ML estimates for known or invented materials (not first-principles results)

Q: What does ML-r2SCAN+rVV10 give for K3CePu2S6 (C2/m, no. 12)?
A: The mean electron effective mass is 18 m_e.

Q: What does ML-r2SCAN+rVV10 with HSE06 band edges give for the interface between CoAl (110) and TiO2 (100) (rutile structure)?
A: The electron barrier is 0.3 eV.